Values estimated by a neural network

ML-r2SCAN+rVV10 shifted to the HSE06 gap run on C14H16ClFGd2 in P21, no. 4 finished: birefringence in the long-wavelength limit = 0.082
ML-r2SCAN+U shifted to the HSE06 gap run on MgGa4FeCoO10 in P31c, no. 159 finished: birefringence in the long-wavelength limit = 0.038
ML-r2SCAN shifted to the HSE06 gap run on CsK2Ti3Sb2AsO15 in R3 finished: birefringence in the long-wavelength limit = 0.070
ML-r2SCAN+U shifted to the HSE06 gap run on Mn2PtO4 in Pnma finished: birefringence in the long-wavelength limit = 0.195
ML-r2SCAN shifted to the HSE06 gap run on ZrSi2N4 in Cc, no. 9 finished: birefringence in the long-wavelength limit = 0.093
ML-r2SCAN+rVV10 shifted to the HSE06 gap run on Na2TiTl2PdSe4 in I4mm finished: birefringence in the long-wavelength limit = 0.47
ML-r2SCAN+rVV10 shifted to the HSE06 gap run on C4Br14F2N2O10As2U2 in P-1, no. 2 finished: birefringence in the long-wavelength limit = 0.186
ML-r2SCAN+rVV10 shifted to the HSE06 gap run on NaBaP3O9 in P-1, no. 2 finished: birefringence in the long-wavelength limit = 0.0236